La(111) on a scheelite-type CaWO4(001) substrate was studied in ML-r2SCAN+rVV10 (remark: this method failed a lab check), where its reversible work per unit area to separate the interface into two free surfaces equals 1.46 J/m2.
Within ML-r2SCAN+rVV10, Ni(001) on BaO-ended BaTiO3(001) (cubic perovskite structure) (remark: this method failed a lab check) is found to have a reversible work per unit area to separate the interface into two free surfaces of 0.91 J/m2.
Within ML-r2SCAN+rVV10, K(110) on a rock salt-type BaO(110) substrate (remark: this method failed a lab check) is found to have a reversible work per unit area to separate the interface into two free surfaces of 0.54 J/m2.
Within ML-r2SCAN+rVV10, Au(001) on a molybdenum disilicide-type WSi2(101) substrate (remark: this method failed a lab check) is found to have a reversible work per unit area to separate the interface into two free surfaces of 2.84 J/m2.
Within ML-r2SCAN+rVV10, W(110) on B-ended AlB2(10−14) (aluminium diboride structure) (remark: this method failed a lab check) is found to have a reversible work per unit area to separate the interface into two free surfaces of 4.27 J/m2.
Within ML-r2SCAN+rVV10, Pt(001) on an orthorhombic perovskite-type LaInO3(010) substrate (remark: this method failed a lab check) is found to have a reversible work per unit area to separate the interface into two free surfaces of 2.21 J/m2.
Hf(0001) on a calcium hexaboride-type YB6(111) substrate was studied in ML-r2SCAN+rVV10 (remark: this method failed a lab check), where its reversible work per unit area to separate the interface into two free surfaces equals 3.49 J/m2.
Bi(0001) on a B-type pentoxide-type Ta2O5(110) substrate was studied in ML-r2SCAN+rVV10 (remark: this method failed a lab check), where its reversible work per unit area to separate the interface into two free surfaces equals 0.43 J/m2.
Within ML-r2SCAN+rVV10, Pb(001) on a δ-MoN-type MoN(0001) substrate (remark: this method failed a lab check) is found to have a reversible work per unit area to separate the interface into two free surfaces of 1.34 J/m2.
Rh(001) on a ζ-Fe2N-type W2C(101) substrate was studied in ML-r2SCAN+rVV10 (remark: this method failed a lab check), where its reversible work per unit area to separate the interface into two free surfaces equals 4.94 J/m2.
Be(0001) on a rock salt-type SrO(110) substrate was studied in ML-r2SCAN+rVV10 (remark: this method failed a lab check), where its reversible work per unit area to separate the interface into two free surfaces equals 1.59 J/m2.
Mg(0001) on an In2O3(0001) (corundum type) substrate was studied in ML-r2SCAN+rVV10 (remark: this method failed a lab check), where its reversible work per unit area to separate the interface into two free surfaces equals 2.16 J/m2.
Within ML-r2SCAN+rVV10, CuPd(110) on an Al2O3(11−20) (corundum type) substrate (remark: this method failed a lab check) is found to have a reversible work per unit area to separate the interface into two free surfaces of 1.31 J/m2.
Pt(111) on a rhombohedral perovskite-type LaAlO3(10−10) substrate was studied in ML-r2SCAN+rVV10 (remark: this method failed a lab check), where its reversible work per unit area to separate the interface into two free surfaces equals 1.13 J/m2.
AgMg(110) on In2O3(11−20) (corundum structure) was studied in ML-r2SCAN+rVV10 (remark: this method failed a lab check), where its reversible work per unit area to separate the interface into two free surfaces equals 1.89 J/m2.
Pt3Sn(111) on a bixbyite-type Sc2O3(110) substrate was studied in ML-r2SCAN+rVV10 (remark: this method failed a lab check), where its reversible work per unit area to separate the interface into two free surfaces equals 1.19 J/m2.